Surrogate-model predictions

antiferrodistortive strontium titanium oxide, (H_i + Cu_Sr) complex | surrogate hybrid DFT (HSE06) (remark: shallow levels aren't counted) | transition level above valence band (+1/0): 1.03 eV
wurtzite aluminium nitride [P63mc], (Zn_Al + Fe_Al) complex | ML-hybrid DFT (HSE06) (remark: shallow levels aren't counted) | transition level above valence band (0/-1): 1.15 eV
cubic gallium(III) arsenide, (Sr_Ga + Ga_As) complex | surrogate hybrid DFT (HSE06) (remark: shallow levels aren't counted) | transition level above valence band (+2/+1): 0.04 eV
wurtzite gallium(III) nitride [P63mc], (Si_N + In_Ga) complex | estimated hybrid DFT (HSE06) (remark: shallow levels aren't counted) | transition level above valence band (+1/0): 1.15 eV
hexagonal lanthanum(III) oxide [P-3m1], (Li_i + Cr_i) complex | ML-predicted hybrid DFT (HSE06) (remark: shallow levels aren't counted) | transition level above valence band (-1/-2): 5.23 eV
4H-SiC [P63mc], Al on C's site next to B on Si's site | ML-estimated hybrid DFT (HSE06) (remark: shallow levels aren't counted) | transition level above valence band (+2/+1): 0.12 eV
zircon-type ZrSiO4, (Ti_Si + Lu_Si) complex | surrogate hybrid DFT (HSE06) (remark: shallow levels aren't counted) | transition level above valence band (-1/-2): 5.4 eV
diamond-cubic germanium [Fd-3m], (Si_Ge + Re_Ge) complex | estimated hybrid DFT (HSE06) (remark: shallow levels aren't counted) | transition level above valence band (+1/0): 0.69 eV
beta-gallia [C2/m], (N_O + Mo_Ga) complex | ML-hybrid DFT (HSE06) (remark: shallow levels aren't counted) | transition level above valence band (+2/+1): 2.23 eV
2H-tungsten disulphide [P63/mmc], (O_S + Cd_W) complex | estimated hybrid DFT (HSE06) (remark: shallow levels aren't counted) | transition level above valence band (-1/-2): 0.71 eV
theta-aluminium oxide, (F_O + C_O) complex | ML-estimated hybrid DFT (HSE06) (remark: shallow levels aren't counted) | transition level above valence band (+5/+4): 0.87 eV
ordered Hf0.5Zr0.5O2 [Pc], (F_i + Ca_Zr) complex, ordered alloy structure | estimated hybrid DFT (HSE06) (remark: shallow levels aren't counted) | transition level above valence band (0/-1): 1.03 eV